Predictions of a model fitted to DFT for known or invented materials (not first-principles results):

crystal  symmetry  system  functional  isotopically pure κ_ph [W m-1 K-1]
monoclinic Sr2AgF7  C2/c, #15  at a temperature of 300 K  ML-DFT-r2SCAN  1.49